Approximate values from a learned model for possibly hypothetical materials (not calculations):

Compound  Method  Remark  Work of interfacial separation [J/m²]
cubic ZrRu(110) with a tetragonal Zr$_{2}$Ni(110) overlayer  ML-r2SCAN+rVV10  this method failed a lab check  3.9
4H SiC(0001)B with a tetragonal Na$_{2}$HgO$_{2}$(001) overlayer, coincidence cell 4  ML-r2SCAN+rVV10  this method failed a lab check  2.4
hexagonal LiO(11$\bar{2}$0) with a cubic FeNi$_{3}$(110) overlayer  ML-r2SCAN+rVV10  this method failed a lab check  4.6
Fm-3m Ir(100) on F-43m AlSb(110)  ML-r2SCAN+rVV10  this method failed a lab check  3.7
orthorhombic BaCO$_{3}$(001) with a fcc Pt(111) overlayer  ML-r2SCAN+rVV10  this method failed a lab check  0.6
P-3m1 TiTe2(0001) on P2/c LuTaO4(010)  ML-r2SCAN+rVV10  this method failed a lab check  0.3
cubic ZnGa$_{2}$O$_{4}$(110) with a trigonal BaMg$_{2}$P$_{2}$(0001) overlayer  ML-r2SCAN+rVV10  this method failed a lab check  1.5
tetragonal ZnSnAs$_{2}$(110) with a tetragonal CaHCl(001) overlayer  ML-r2SCAN+rVV10  this method failed a lab check  0.2